Estimates, from a fitted model

# ML-estimated volume per atom [Å³]; ML-estimated Debye temperature θ_D [K]; ML-estimated energy of formation [eV per atom]; ML-estimated total thermal conductivity [W/m·K]
AgC7ClPRb8S: 27.9, 176, -0.42, 0.8
Cu5SiC: 11.63, 350, 0.07, 23
intermetallic LuIn8Co4: 18.75, 269, -0.17, 14
Eu2Ca2O5 (europium calcium oxide): 14.66, 401, -3.37, 3.6
Sn3SeI3Br: 34.1, 133, -0.52, 0.37
NdAgSe2 (neodymium silver selenide): 25.1, 210, -1.40, 0.9
Ca2Hg5Pd: 22.7, 162, -0.49, 31
Na2SiH3O4F: 10.48, 467, -2.13, 1.6